Rough figures, taken from calculations and perturbed at random

compound; space group; system; functional; remark; result
aluminum nitride; -; hafnium diffusing interstitially, q=+4; approximate DFT (r2SCAN); In r2SCAN a form with the displaced host atom further from the guest, or the host further rearranged, lies up to 0.6 eV below the lowest compact form; energy barrier for migration within the (0 0 1) plane 1.62 eV
beta-silicon nitride; -; complex of magnesium incorporated on the silicon sublattice and a missing nitrogen atom; approximate hybrid DFT (HSE06); -; charge-state transition level (1−/2−) referenced to the VBM 4.13 eV
alpha-quartz silicon dioxide; -; complex of boron incorporated on the silicon sublattice and magnesium incorporated on the silicon sublattice; approximate hybrid DFT (HSE06); the host may rearrange around Mg_Si(0); binding energy Eb for neutral pair from neutral constituents (positive if bound) 2.96 eV
fluorite-type calcium fluoride; -; tantalum diffusing interstitially, q=+2, unpaired electrons: 1; approximate DFT (r2SCAN); -; E_mig for 3D diffusion 2.93 eV
cubic Sc2O3; Ia-3; Zr on Sc's site next to Zr on Sc's site; approximate hybrid DFT (HSE06); -; charge-state transition level (2+/0) referenced to the VBM 4.94 eV
beta-Ga2O3; C2/m; Ge on Ga's site next to a vacancy of Ga; approximate hybrid DFT (HSE06); v_Ga can rearrange into a lower defect; binding energy Eb for Ge(Ga)^1+ + v(Ga)^1- -> (Ge(Ga)-v(Ga))^0 (positive if bound) 0.63 eV
cubic yttria; -; complex of aluminum incorporated on the yttrium sublattice and zirconium incorporated on the yttrium sublattice; approximate hybrid DFT (HSE06); -; binding energy Eb for Al(Y)^0 + Zr(Y)^1+ -> (Al(Y)-Zr(Y))^1+ (positive if bound) 0.3 eV
monoclinic IGZO; No. 10; complex of nitrogen incorporated on the oxygen sublattice and a missing oxygen atom, an ordered alloy; approximate hybrid DFT (HSE06); -; binding energy Eb for N(O)^0 + v(O)^2+ -> (N(O)-v(O))^2+ (positive if bound) 0.07 eV
monoclinic hafnia; No. 14; complex of silicon incorporated on the hafnium sublattice and a copper interstitial; approximate hybrid DFT (HSE06); -; charge-state transition level (2+/1+) referenced to the VBM 2.61 eV
monoclinic HZO; No. 7; complex of aluminum incorporated on the zirconium sublattice and a missing oxygen atom, an ordered alloy; approximate hybrid DFT (HSE06); -; binding energy Eb for Al(Zr)^0 + v(O)^2+ -> (Al(Zr)-v(O))^2+ (positive if bound) 0.75 eV
zinc-blende GaP; F-43m; vacancy of Ga next to interstitial H; approximate hybrid DFT (HSE06); v_Ga can rearrange into a lower defect; binding energy Eb for v(Ga)^2- + H(i)^1+ -> (v(Ga)-H(i))^1- (positive if bound) 2.57 eV
BN; F-43m; C on N's site next to O on N's site; approximate hybrid DFT (HSE06); -; charge-state transition level (1+/0) referenced to the VBM 0.45 eV
gallium(III) nitride; -; complex of magnesium incorporated on the gallium sublattice and magnesium incorporated on the gallium sublattice; approximate hybrid DFT (HSE06); -; binding energy Eb for Mg(Ga)^1- + Mg(Ga)^0 -> (Mg(Ga)-Mg(Ga))^1- (positive if bound) 0.35 eV
quartz-type germania; -; complex of yttrium incorporated on the germanium sublattice and a hydrogen interstitial; approximate hybrid DFT (HSE06); Y_Ge can rearrange into a lower defect; binding energy Eb for neutral pair from neutral constituents (positive if bound) 4.61 eV
m-zirconium dioxide; -; oxygen divacancy; approximate hybrid DFT (HSE06); -; charge-state transition level (1+/0) referenced to the VBM 4.48 eV
silicon; -; complex of antimony at a substitutional site and a hydrogen interstitial; approximate hybrid DFT (HSE06); -; binding energy Eb for neutral pair from neutral constituents (positive if bound) 1.64 eV
magnesia; -; complex of boron incorporated on the magnesium sublattice and nitrogen incorporated on the oxygen sublattice; approximate hybrid DFT (HSE06); -; charge-state transition level (0/2−) under the CBM 0.33 eV
cuprite copper(I) oxide; -; phosphorus diffusing interstitially, q=-1; approximate DFT (r2SCAN); "1 of the search's elastic bands or relaxations gave no result, which could hide a lower path; In r2SCAN the search met a form with two or more host atoms on other elements' sites, 1.6 eV under the path's top; The lowest form's or the saddle's largest moves, in the smaller cell and then in HSE06, add up to over 0.8 Å, so HSE06's value is less sure"; E_mig for 3D diffusion 1.15 eV
hexagonal La2O3; P-3m1; N on O's site next to N on O's site; approximate hybrid DFT (HSE06); a level of N_O–N_O may be missing; charge-state transition level (3+/2+) referenced to the VBM 2.07 eV
corundum aluminum oxide; -; manganese diffusing interstitially, q=+1; approximate hybrid DFT (HSE06); "At the highest saddle the closed shell isn't the lowest electronic state; If the spin changes on the way, to 4 unpaired electrons, the barrier in r2SCAN could be as low as 2.69 eV; If the spin changes on the way, to 4 unpaired electrons, the barrier in HSE06 could be as low as 2.47 eV; If the spin changes on the way, to 2 unpaired electrons, the barrier in r2SCAN in the smaller cell could be as low as 3.43 eV"; energy barrier for migration within the (0 0 1) plane 4.5 eV
zinc-blende SiGe; F-43m; B on Ge's site next to interstitial O, an ordered alloy; approximate hybrid DFT (HSE06); -; binding energy Eb for p-type limit, EF = Ev (positive if bound) 0.86 eV
orthorhombic nickel monosilicide; -; hydrogen diffusing interstitially; approximate DFT (r2SCAN); -; migration barrier along [0 1 0] 0.07 eV
diamond (carbon); -; germanium–vacancy pair; approximate hybrid DFT (HSE06); -; binding energy Eb for neutral pair from neutral constituents (positive if bound) 5.88 eV
gallium(III) arsenide; -; complex of boron incorporated on the gallium sublattice and a hydrogen interstitial; approximate hybrid DFT (HSE06); -; binding energy Eb for B(Ga)^0 + H(i)^1+ + e⁻ -> (B(Ga)-H(i))^0 (positive if bound) 1.28 eV
2H-WSe2; P63/mmc; Cl on Se's site next to Cl on Se's site; approximate hybrid DFT (HSE06); -; binding energy Eb for Cl(Se)^0 + Cl(Se)^0 + e⁻ -> (Cl(Se)-Cl(Se))^1- (positive if bound) 0.38 eV
Ge; Fd-3m; Hf migration by the interstitial mechanism, diamond-cubic, charge +2, unpaired electrons: 2; approximate DFT (r2SCAN); -; E_mig for 3D diffusion 1.6 eV
sinoite (disilicon dinitride oxide); -; complex of boron incorporated on the silicon sublattice and phosphorus incorporated on the silicon sublattice; approximate hybrid DFT (HSE06); -; binding energy Eb for neutral pair from neutral constituents (positive if bound) 5.45 eV
gallium antimonide; -; complex of beryllium incorporated on the gallium sublattice and a missing gallium atom; approximate hybrid DFT (HSE06); at or just beyond a band edge in HSE06; charge-state transition level (3−/4−) referenced to the VBM 0.65 eV
wurtzite beryllia; No. 186; hydrogen interstitial; approximate hybrid DFT (HSE06); -; charge-state transition level (1+/1−) referenced to the VBM 5.46 eV
zinc-blende ZnS; -; fluorine diffusing interstitially, q=-1; approximate hybrid DFT (HSE06); -; E_mig for 3D diffusion 1.47 eV
aluminum arsenide; -; gold diffusing interstitially, q=-1; approximate hybrid DFT (HSE06); -; E_mig for 3D diffusion 1.13 eV
zinc-blende InP; F-43m; Sn on In's site next to a vacancy of P; approximate hybrid DFT (HSE06); -; binding energy Eb for Sn(In)^1+ + v(P)^1+ -> (Sn(In)-v(P))^2+ (positive if bound) 0.76 eV